Surrogate-model predictions for real and hypothetical materials (not calculations).

Within ML-r²SCAN, Y4Ni2SnGe4 (11-1) (space group C2/m, no. 12) is found to have a specific surface energy of 1.1 J/m2.

the PbZrxTi1−xO3 (x = 0.5)–LaAlxSc1−xO3 (x = 0.25) heterointerface (substrate: SrTiO3(001)) was studied in an ML model of a dielectric-dependent hybrid+SOC (remark: this method failed a lab check), where its VBM of PbZr0.5Ti0.5O3 relative to LaAl0.25Sc0.75O3 equals 1.0 eV.